Calculated results with some random noise added

We ran approximate HSE06 on the Bi_Si-Pt_Si complex in diamond cubic Si (remark: Bi_Si–Pt_Si(-1) has rearranged away from the named sites) and found that its ε(0/-1) above the valence band maximum is 0.59 eV.